Neural-network predictions for possibly hypothetical materials (not calculations):

[ML-HSE] Cu2S2Se2SiZn (C2), copper vacancy (remark: further charges may be stable): transition level above valence band (0/-1) = 0.09 eV